Neural-network predictions for known or invented materials.

Q: What does ML-r2SCAN+rVV10 give for monoclinic HfO3 (hafnium oxide) (P2_1/m) (temperature: 300)?
A: The mean lattice thermal conductivity with one isotope of each element at 300 K by the Boltzmann equation in r2SCAN is 15.1 W/(m K).

Task: estimate the ML-r2SCAN result for CuBe2GaS4 (I-4) (temperature: 300).
Answer: mean lattice thermal conductivity with one isotope of each element at 300 K by the Boltzmann equation in r2SCAN 18.2 W/(m K)

Q: What does ML-r2SCAN give for Mg2SbF (P21/c)?
A: The mean lattice thermal conductivity with one isotope of each element at 300 K by the Boltzmann equation in r2SCAN is 1.46 W/(m K).

Q: What does ML-r2SCAN give for cubic CoGe (cobalt monogermanide) (P2_13) (at 300 kelvin)?
A: The isotopically pure lattice thermal conductivity is 6.2 W/(m K).